Within ML-r2SCAN+rVV10, ThIBr3 in C2/m is found to have a hole effective mass of 1.78 m₀.

CaCdZrO4 in Imma was studied in ML-DFT-r2SCAN, where its hole effective mass equals 2.35 m₀.